Properties predicted by machine learning (not simulated directly).

ML-r2SCAN with HSE06 band edges run on barium zinc oxide (BaZnO2) (P3_121, No. 152), Pt_Zn center (remark: further charges may be stable) finished: (+/0) donor level above the valence band = 1.8 eV
ML-HSE06 hybrid DFT run on RuPS (P2_1/c, No. 14), Se_S center (remark: further charges may be stable) finished: (+/0) donor level above the valence band = 0.2 eV
ML-r2SCAN with HSE06 band edges run on B1 aluminium nitride, S_N center (remark: further charges may be stable) finished: (+/0) donor level above the valence band = 5.6 eV
ML-HSE06 hybrid DFT run on CuMg2InSe4 (I-4), In on Cu's site (remark: further charges may be stable) finished: (+/0) donor level above the valence band = 1.6 eV
ML-r2SCAN with HSE06 band edges run on Gd2Zn2O5 (C2), Zn vacancy (remark: further charges may be stable) finished: (+/0) donor level above the valence band = 0.7 eV
ML-r2SCAN with HSE06 band edges run on magnesium monoxide (MgO), Al_Mg center (remark: further charges may be stable) finished: (+/0) donor level above the valence band = 6.5 eV
ML-HSE06 hybrid DFT run on Mg3MoN4 (Pmn2_1, No. 31), C_N center (remark: further charges may be stable) finished: (+/0) donor level above the valence band = 0.9 eV
ML-r2SCAN with HSE06 band edges run on CaSnF6 (R-3, No. 148), S_F center (remark: further charges may be stable) finished: (+/0) donor level above the valence band = 3.7 eV